compound & space group & method & smallest intraband plasma frequency [eV] \\
\hline
GeRu2O5 & Immm, orthorhombic & ML-r²SCAN & 1.3 \\
Sr2NiZn2P3 & P6_3/mmc, hexagonal & ML-r²SCAN & 0.2 \\
ZrZnAl & Imma, orthorhombic & ML-r²SCAN & 2.8 \\
Au5Ge2 & Ima2, orthorhombic & ML-r²SCAN & 4.4 \\
Sr2Y2RuRh3 & P4/mmm, tetragonal & ML-r²SCAN & 4.4 \\
In2Ge6Sc & C2/m, monoclinic & ML-r²SCAN & 2.5 \\
O2Zn3La & Pmm2, orthorhombic & ML-r²SCAN & 1.4 \\
SrSc8Ag4 & I4/mmm, tetragonal & ML-r²SCAN & 1.2 \\